Machine-learning estimates, not calculations

{"compound": "tetragonal FeNi(001) with a rhombohedral Ni3Se2(01-12) overlayer", "method": "surrogate r2SCAN+rVV10", "interfacial work of separation [J/m^2]": 2.8}
{"compound": "Fm-3m ErAs(100) on Pa-3 PdAs2(110)", "method": "surrogate r2SCAN+rVV10", "interfacial work of separation [J/m^2]": 1.2}
{"compound": "P63/mmc Tm(0001) on P6/mmm YB2(10-11)", "method": "surrogate r2SCAN+rVV10", "interfacial work of separation [J/m^2]": 2.7}
{"compound": "Pm-3m Pd3Sn(110) on P63/mmc InGaO3(11-20)", "method": "surrogate r2SCAN+rVV10", "remark": "this method failed a lab check: work of separation", "interfacial work of separation [J/m^2]": 1.7}
{"compound": "cubic HfO2(110) with an orthorhombic inverse perovskite Sr3SiO(100) overlayer", "method": "surrogate r2SCAN+rVV10", "interfacial work of separation [J/m^2]": 1.1}
{"compound": "C2/c Ta6S(001) on Cmcm FeAl6(001)", "method": "surrogate r2SCAN+rVV10", "interfacial work of separation [J/m^2]": 4.3}
{"compound": "rhombohedral Fe2O3(01-12) with an orthorhombic FeP2(001) overlayer", "method": "surrogate r2SCAN+rVV10", "interfacial work of separation [J/m^2]": 1.9}
{"compound": "Fm-3m Pt(110) on Pm-3m Fe4N(110)", "method": "surrogate r2SCAN+rVV10", "interfacial work of separation [J/m^2]": 6.5}
{"compound": "Fm-3m ScAs(100) on I-42d CuAlTe2(103)", "method": "surrogate r2SCAN+rVV10", "remark": "this method failed a lab check: work of separation", "interfacial work of separation [J/m^2]": 0.4}
{"compound": "trigonal BaMg2As2(0001) with a cubic Co2MnGa(111) overlayer", "method": "surrogate r2SCAN+rVV10", "remark": "this method failed a lab check: work of separation", "interfacial work of separation [J/m^2]": 2.1}
{"compound": "cubic HoTe(100) with an orthorhombic V3B4(001) overlayer", "method": "surrogate r2SCAN+rVV10", "interfacial work of separation [J/m^2]": 2.4}
{"compound": "I4/mmm TaNi2(001) on P63mc BeO(10-10)", "method": "surrogate r2SCAN+rVV10", "remark": "this method failed a lab check: work of separation", "interfacial work of separation [J/m^2]": 1.2}
{"compound": "P-3m1 Sb2Te(0001) on I-42d AgGaTe2(110)", "method": "surrogate r2SCAN+rVV10", "remark": "this method failed a lab check: work of separation", "interfacial work of separation [J/m^2]": 0.2}
{"compound": "cubic AgCl(100) with a tetragonal ZnSnP2(100) overlayer", "method": "surrogate r2SCAN+rVV10", "interfacial work of separation [J/m^2]": 0.7}
{"compound": "monoclinic LaNbO4(010) with a cubic AlP(110) overlayer", "method": "surrogate r2SCAN+rVV10", "interfacial work of separation [J/m^2]": 1}
{"compound": "P63/mmc Hf(10-11) on Cmcm Pd3S(001)", "method": "surrogate r2SCAN+rVV10", "interfacial work of separation [J/m^2]": 4.3}
{"compound": "L12 ScRh3(111) with a tetragonal CuAl2(211) overlayer", "method": "surrogate r2SCAN+rVV10", "interfacial work of separation [J/m^2]": 4.1}
{"compound": "CuAu(101) on Si3N4(0001) (β-silicon nitride structure)", "method": "surrogate r2SCAN+rVV10", "remark": "this method failed its lab check", "interfacial work of separation [J/m^2]": 1.3}
{"compound": "rhombohedral ScCl3(0001) with a hexagonal MoSe2(0001) overlayer", "method": "surrogate r2SCAN+rVV10", "interfacial work of separation [J/m^2]": 0.2}
{"compound": "P63/mcm Hf5Si3(0001) on R-3m SrUO4(01-12)", "method": "surrogate r2SCAN+rVV10", "remark": "this method failed a lab check: work of separation", "interfacial work of separation [J/m^2]": 2.9}
{"compound": "orthorhombic RuGa2(001) with a hexagonal HfB2(0001) overlayer", "method": "surrogate r2SCAN+rVV10", "remark": "this method failed a lab check: work of separation", "interfacial work of separation [J/m^2]": 4.8}
{"compound": "B2O3(01−11) (trigonal boria structure)/Ta(110) interface", "method": "surrogate r2SCAN+rVV10", "remark": "this method failed a lab check: a work of adhesion's change between two substrates", "interfacial work of separation [J/m^2]": 1}
{"compound": "C2/m Hf2Te(001) on P-3m1 ThCu2P2(10-11)", "method": "surrogate r2SCAN+rVV10", "remark": "this method failed a lab check: work of separation", "interfacial work of separation [J/m^2]": 1.2}
{"compound": "Pm-3m CuAu3(100) on I4/mmm Hf3Te2(001)", "method": "surrogate r2SCAN+rVV10", "interfacial work of separation [J/m^2]": 1}
{"compound": "tetragonal Nb4O5(201) with a hexagonal CuS(0001) overlayer", "method": "surrogate r2SCAN+rVV10", "interfacial work of separation [J/m^2]": 1.8}
{"compound": "Fm-3m NdN(100) on R-3m CuCrO2(1-102)", "method": "surrogate r2SCAN+rVV10", "interfacial work of separation [J/m^2]": 1.3}
{"compound": "triclinic HfZrO4(101) [baddeleyite (-101)] with an orthorhombic TiSi(001) overlayer", "method": "surrogate r2SCAN+rVV10", "remark": "this method failed a lab check: work of separation", "interfacial work of separation [J/m^2]": 1.5}
{"compound": "tetragonal BaWO4(101) with an α-Al(100) overlayer", "method": "surrogate r2SCAN+rVV10", "remark": "this method failed a lab check: work of separation", "interfacial work of separation [J/m^2]": 0.5}
{"compound": "wurtzite-derived Mg2PN3(100) with a monoclinic Nb2O5(100) overlayer", "method": "surrogate r2SCAN+rVV10", "interfacial work of separation [J/m^2]": 2.2}
{"compound": "orthorhombic Ag3Sn(100) with a hexagonal YGa2(10-11) overlayer", "method": "surrogate r2SCAN+rVV10", "interfacial work of separation [J/m^2]": 1.8}
{"compound": "orthorhombic LaGaO3(100) with a cubic Nb3Sn(100) overlayer", "method": "surrogate r2SCAN+rVV10", "remark": "this method failed a lab check: work of separation", "interfacial work of separation [J/m^2]": 2}
{"compound": "trigonal BaMg2Sb2(10-11) with a hexagonal Re(10-10) overlayer", "method": "surrogate r2SCAN+rVV10", "remark": "this method failed a lab check: work of separation", "interfacial work of separation [J/m^2]": 1.7}